# Neural-network predictions for possibly hypothetical materials

Ca2Zn in Cmmm, #65 by ML-DFT (r2SCAN) => interband ε2 (0.5 eV) 58
Y3Cu2Si6I3 in Cmmm, #65 by ML-DFT (r2SCAN) => interband ε2 (0.5 eV) 17.2
LaPd2SnIn in C2/m, #12 by ML-DFT (r2SCAN) => interband ε2 (0.5 eV) 63
Mg11Zn2Cu6Ag in Cm, #8 by ML-DFT (r2SCAN) => interband ε2 (0.5 eV) 130
Co3RhAl4 in P4/mmm, #123 by ML-DFT (r2SCAN) => interband ε2 (0.5 eV) 34.0
Rh3Au2Bi in Cmmm, #65 by ML-DFT (r2SCAN) => interband ε2 (0.5 eV) 67
AgSb2GeTe4 in P2/m by ML-r²SCAN+rVV10 => interband ε2 (0.5 eV) 49
La2RhPd2 in C2/m, #12 by ML-DFT (r2SCAN) => interband ε2 (0.5 eV) 44.8
MnIr3 in Pm-3m, #221 by ML-DFT (r2SCAN) => interband ε2 (0.5 eV) 146
Sr3CaCu in C2/m, #12 by ML-DFT (r2SCAN) => interband ε2 (0.5 eV) 73
Ba2Ni2Ga in P4/mbm, #127 by ML-DFT (r2SCAN) => interband ε2 (0.5 eV) 49
Ti4AlC3 in P6_3/mmc, #194 by ML-DFT (r2SCAN) => interband ε2 (0.5 eV) 33.4
Hf3IrZn3Sn2 in P-62m, #189 by ML-DFT (r2SCAN) => interband ε2 (0.5 eV) 27.3
RhAgSi in C2/m, #12 by ML-DFT (r2SCAN) => interband ε2 (0.5 eV) 32.1
Zr3Sc12Ga2SnPt6 in Cmc2_1, #36 by ML-DFT (r2SCAN) => interband ε2 (0.5 eV) 63
Mg14VCrGe14Ir7 in R3c, #161 by ML-DFT (r2SCAN) => interband ε2 (0.5 eV) 49